Estimated by a model fitted to DFT

compound; theory; remark; work of separation [J/m²]
Ir(100) on a LuS(100) substrate; ML-predicted r2SCAN+rVV10; -; 4
LiGa(100) on a Zr9S2(001) substrate; ML-predicted r2SCAN+rVV10; -; 2.58
PtSb(10-11) on a MgTe2(110) substrate; ML-predicted r2SCAN+rVV10; this method failed a lab check: work of separation; 1.15
Hf(0001) on a Bi3Se4(0001) substrate; ML-predicted r2SCAN+rVV10; -; 3.31
MgAl2O4(110) on a KTaO3(110) substrate; ML-predicted r2SCAN+rVV10; -; 2.7
NbGa3(001) on a Cu3Au(111) substrate; ML-predicted r2SCAN+rVV10; -; 2.8
Co2MnGa(110) on an AuI(001) substrate; ML-predicted r2SCAN+rVV10; this method failed a lab check: work of separation; 0.66
P63mc AlN(10-10) on C2/c Al2Ge2O7(100); ML-predicted r2SCAN+rVV10; -; 2